Estimates for ideal, clean interfaces

Compound; Functional; Remark; Result
P63mc PbI2(0001) [4H polytype] on P-3c1 Mg4Ta2O9(0001); ML-estimated r2SCAN+rVV10; -; ideal work of separation (W_sep) 0.32 J/m^2
Rh(001) on NaTaO3(001) (orthorhombic perovskite structure); ML-estimated r2SCAN+rVV10; this method failed a lab check: a work of adhesion's change between two substrates; separation work 1.39 J/m^2
rock-salt LiI (100)/orthorhombic KNbO3 (100) interface; ML-estimated r2SCAN+rVV10; -; ideal work of separation (W_sep) 0.26 J/m^2
fcc Pt (100)/tetragonal TiAl (110) interface; ML-estimated r2SCAN+rVV10; -; ideal work of separation (W_sep) 6.46 J/m^2
hcp Lu (0001)/cubic C (110) interface; ML-estimated r2SCAN+rVV10; this method failed a lab check: work of separation; ideal work of separation (W_sep) 4.79 J/m^2
Cmcm Zr3AlN(010) on P63/mmc La(0001); ML-estimated r2SCAN+rVV10; -; ideal work of separation (W_sep) 2.42 J/m^2
cubic SrHg (110)/antifluorite Rh2P (110) interface; ML-estimated r2SCAN+rVV10; -; ideal work of separation (W_sep) 2.58 J/m^2
L12 CuAu3 (111)/cubic AlAs (110) interface; ML-estimated r2SCAN+rVV10; this method failed a lab check: work of separation; ideal work of separation (W_sep) 1.47 J/m^2
cubic AcH2 (110)/antiperovskite Sr3BiN (110) interface; ML-estimated r2SCAN+rVV10; this method failed a lab check: work of separation; ideal work of separation (W_sep) 1.06 J/m^2
cubic MgAu (100)/hexagonal LiPd (10-10) interface; ML-estimated r2SCAN+rVV10; -; ideal work of separation (W_sep) 2.76 J/m^2
interface between Sc (0001) and RhSi (110) (FeSi structure); ML-estimated r2SCAN+rVV10; this method has passed no lab check, and failed one on pairs that react; separation work 3.72 J/m^2
Fm-3m Ni(111) on I4/mcm V5Si3(110); ML-estimated r2SCAN+rVV10; -; ideal work of separation (W_sep) 4.56 J/m^2
β′-NbRu (110)/cubic HfC (100) interface; ML-estimated r2SCAN+rVV10; -; ideal work of separation (W_sep) 3.66 J/m^2
Pm-3m Cu3Au(111) on Pnma SnSe(100); ML-estimated r2SCAN+rVV10; this method failed a lab check: work of separation; ideal work of separation (W_sep) 1.1 J/m^2
monoclinic Ir4Si5 (001)/orthorhombic ZrGeTe4 (010) interface; ML-estimated r2SCAN+rVV10; this method failed a lab check: work of separation; ideal work of separation (W_sep) 0.62 J/m^2
I4/mmm Pt2Si(101) on I41md NbAs(001); ML-estimated r2SCAN+rVV10; -; ideal work of separation (W_sep) 3.99 J/m^2
orthorhombic Ni3B (001)/monoclinic TiO (201) interface; ML-estimated r2SCAN+rVV10; -; ideal work of separation (W_sep) 3.41 J/m^2
MoSi2-type TaNi2 (001)/cubic Li2Te (111) interface; ML-estimated r2SCAN+rVV10; this method failed a lab check: work of separation; ideal work of separation (W_sep) 1.22 J/m^2
orthorhombic BaNb2O6 (001)/cubic ZnGa2O4 (100) interface; ML-estimated r2SCAN+rVV10; -; ideal work of separation (W_sep) 1.84 J/m^2
monoclinic CuAl (001)/cubic Fe (110) interface; ML-estimated r2SCAN+rVV10; -; ideal work of separation (W_sep) 3.58 J/m^2
Imm2 Cu2SnTe3(101) on Fm-3m Na2Se(111); ML-estimated r2SCAN+rVV10; this method failed a lab check: work of separation; ideal work of separation (W_sep) 0.27 J/m^2
α2-Ti3Al (10-10)/monoclinic Nb6C5 (11-1) interface; ML-estimated r2SCAN+rVV10; -; ideal work of separation (W_sep) 4.26 J/m^2
cubic PrB6 (111)/rhombohedral Al6Ge5 (10-11) interface; ML-estimated r2SCAN+rVV10; this method failed a lab check: work of separation; ideal work of separation (W_sep) 1.33 J/m^2
cubic Fe (110)/cubic KHgF3 (100) interface; ML-estimated r2SCAN+rVV10; this method failed a lab check: work of separation; ideal work of separation (W_sep) 2.49 J/m^2